A fitted model's guesses for possibly hypothetical materials (not calculations).

ML-HSE run on HfO2 [P2_1/c], hafnium-site vanadium (remark: further charges may be stable) finished: trap level Et − Ev (0/−) = 2.4 eV
ML-r²SCAN+rVV10 with HSE06 band edges run on Sc2TeSe2 [Immm], O_Se (remark: further charges may be stable) finished: trap level Et − Ev (0/−) = 1.6 eV
ML-r²SCAN with HSE06 band edges run on Sr2TlTaO6 [C2/m], Ge_O (remark: further charges may be stable) finished: trap level Et − Ev (0/−) = 2.8 eV
ML-r²SCAN with HSE06 band edges run on ordered Sn0.5Ge0.5Se [Pmn2_1], V_Se (remark: further charges may be stable) finished: trap level Et − Ev (0/−) = 0.7 eV
ML-HSE run on BiCuSe2 [R-3m], V_Cu (remark: further charges may be stable) finished: trap level Et − Ev (0/−) = 0.0 eV
ML-HSE run on K2Cu2HfTe4 [C222], Co on Hf's site (remark: further charges may be stable) finished: trap level Et − Ev (0/−) = 0.3 eV
ML-r²SCAN with HSE06 band edges run on Zn2AlO2N [Cmc2_1], C_O (remark: further charges may be stable) finished: trap level Et − Ev (0/−) = 2.3 eV
ML-HSE run on Sb2S2Se [R-3m], Se_Sb (remark: further charges may be stable) finished: trap level Et − Ev (0/−) = 0.2 eV